Estimates, from a fitted model

For each compound: ML-estimated band gap [electron-volts]; ML-estimated formation enthalpy [eV/atom]; ML-estimated volume per atom [Å³]; ML-estimated high-frequency dielectric constant; ML-estimated highest phonon frequency [cm⁻¹]
VAlBa₂O₆ = 2.83, -3.15, 13.72, 4.08, 820
Pr₀.₉Lu₀.₁VO₄ = 3.35, -3.15, 14.50, 3.94, 882
CuInS₀.₃₇Se₁.₆₃ = 1.04, -0.52, 23.6, 8.0, 304
Pb₂TlBr₅ = 3.26, -0.97, 31.2, 5.5, 138
Ag₂MgBr₄ = 3.42, -1.04, 26.2, 3.77, 223
GaP₀.₉₅As₀.₀₅ = 2.19, -0.51, 20.4, 9.2, 378
CeAs₅ = 0.30, -0.59, 22.9, 17.0, 257
Zn₀.₀₃Cu₀.₉₇BiSO = 1.10, -0.76, 16.36, 11.0, 466
ZnW₀.₉Mo₀.₁O₄ = 3.49, -2.10, 11.29, 4.59, 915
Cd₂Zn₆MgSe₉ = 2.51, -0.88, 24.1, 5.8, 304
Pd₃FeTbCaO₇ = 1.21, -1.94, 12.16, 6.4, 663
TlAl₃CeTe₇ = 1.20, -0.82, 32.9, 7.5, 365
RbS₁.₃Se₀.₇Y = 3.56, -2.11, 28.1, 4.62, 267
BaCsH₆N₃ = 3.32, -0.48, 13.70, 2.99, 3220
VCs₃O₄ = 4.05, -2.33, 23.3, 2.97, 833
Na₁₂P₃AuF₆ = 2.05, -1.79, 17.82, 3.48, 430
Cu₀.₆Ag₁.₄GeS₃ = 1.79, -0.32, 20.9, 7.5, 416
Hg₀.₀₆Zn₀.₉₄CdS₂ = 2.70, -0.86, 22.4, 5.1, 333
Na2.85Rb0.15AsS4 = 3.06, -0.93, 23.2, 3.88, 440
GdO₀.₁₅N₀.₈₅ = 1.41, -1.99, 15.39, 9.3, 385
Hf₀.₅₃Al₀.₄₇N₁.₁₅ = 2.95, -1.78, 10.99, 6.5, 786
Tb4Se3O4 = 1.82, -3.06, 18.25, 7.3, 499
Cd₃NbO₄ = 1.92, -1.78, 14.58, 6.2, 674
Rh₄Sn₃In₃Li₃Se₁₈ = 1.00, -0.66, 23.3, 9.4, 319
CuGa0.99In0.01S2 = 2.44, -0.74, 18.81, 6.4, 371
CuEu₂Ge₄O₁₂ = 3.36, -2.29, 13.60, 3.37, 914
Na2HgB9Se9 [P-1] = 2.31, -0.33, 21.1, 5.6, 1178
In0.95Sb0.28Ga0.05As0.72 = 0.26, -0.24, 29.3, 12.9, 226
CsPb₀.₁₂Sn₀.₈₈Cl₃ = 2.55, -1.63, 34.4, 4.20, 147
Al₃KSe₅ = 3.45, -1.22, 26.9, 4.60, 436
Al₂Se₂.₈₅Te₀.₁₅ [Cc] = 3.04, -1.13, 25.3, 5.3, 430
SrAsTe3 = 0.79, -0.76, 32.4, 11.9, 215